Estimates, from a fitted model

Recall: the ML-estimated average atomic volume of SnH₆Pd₂C₄S₂ is 12.86 Å³.
Recall: the ML-estimated average atomic volume of Cs1 F5 O5 is 15.73 Å³.